Estimated by a model fitted to DFT

monoclinic HfO2, Ta on Hf's site next to interstitial Li | ML-predicted HSE06 | binding energy (positive if they attract) (Fermi level at the conduction band's bottom): 0.14 eV
4H-SiC, P_Si-V_C pair | surrogate HSE06 (remark: shallow levels aren't counted) | location of ε(+3/+2) above the valence band edge: 0.67 eV